compound & symmetry & system & functional & remark & result \\
\hline
Ir(111) on SrSnO3(001) (orthorhombic perovskite structure) & - & - & ML-r2SCAN+rVV10 & this method failed a lab check & interfacial work of separation 1.86 J/m2 \\
P$\bar{3}$m1 Nd$_2$O$_2$Se(01$\bar{1}$1) grown on F$\bar{4}$3m CdS(110) & - & - & ML-r2SCAN+rVV10 with HSE06 band edges & 4f levels left out & valence band offset E$_v$(Nd$_2$O$_2$Se) − E$_v$(CdS) 0.58 eV \\
Sn(100) on SrHfO3(001) (orthorhombic perovskite structure) & - & - & ML-r2SCAN+rVV10 & this method failed a lab check & interfacial work of separation 0.83 J/m2 \\
monoclinic La$_6$Ga$_2$Si$_2$Te$_3$O$_{13}$ & P2$_1$ & - & ML-DFT-r2SCAN & - & predicted bandgap energy 2.35 eV \\
amorphous La0.6P0.4O1.9 on Si3Ge & - & - & ML-r2SCAN with hybrid band edges & a learned potential made the glass; this method failed a lab check & conduction band offset (La$_{0.6}$P$_{0.4}$O$_{1.9}$ minus Si$_3$Ge) 3.10 eV \\
cubic CaSn$_3$Te$_4$ & Pm$\bar{3}$m & - & ML-r2SCAN+rVV10 & - & ε(0) 172 \\
tetragonal Cd$_7$HgP$_{16}$ & P4$_3$2$_1$2 & $\mathrm{O_{P}}$ & ML-r2SCAN with HSE06 band edges & further charges may be stable & trap level E$_t$ − E$_v$ (+1/0) 1.21 eV \\
orthorhombic bismuth antimonate & Pnna & (100) surface, from the bulk band edges & ML-DFT-HSE06 & - & ionization potential 7.70 eV \\
orthorhombic Cs$_5$Tl$_5$I$_8$Cl$_2$ & Pnma & - & ML-r2SCAN+rVV10 & - & conduction-band effective mass 0.67 m_0 \\
R$\bar{3}$m RbDyS$_2$(10$\bar{1}$4) grown on F$\bar{4}$3m BeTe(110) & - & - & ML-r2SCAN+rVV10 with HSE06 band edges & 4f levels left out & valence band offset E$_v$(RbDyS$_2$) − E$_v$(BeTe) -1.06 eV \\
hexagonal K$_3$SbSe$_3$ & P6$_3$/m & (10$\bar{1}$0) surface & ML-DFT-r2SCAN & - & ionization potential 4.13 eV \\
ZrC(100)/1L h-BN junction & - & - & ML-r2SCAN+rVV10 with HSE06 band edges & this method failed a lab check & Schottky barrier height for electrons 2.40 eV \\
RuAl(110) deposited on CaMoO$_4$(112) & - & - & ML-r2SCAN+rVV10 with HSE06 band edges & - & Schottky barrier height for electrons 0.71 eV \\
rhombohedral NaCa$_2$C$_6$O$_2$ & R3m & - & ML-DFT-PBEsol & - & predicted bandgap energy 0.00 eV \\
hexagonal CoFeIn$_2$AlO$_7$ & P6$_3$mc & calculated at 300 K & ML-r2SCAN+U & - & isotopically pure lattice thermal conductivity 13.2 W/m-K \\
orthorhombic CsRbAgSbTe$_4$ & Fddd & - & ML-r2SCAN+rVV10 & - & predicted bandgap energy 0.46 eV \\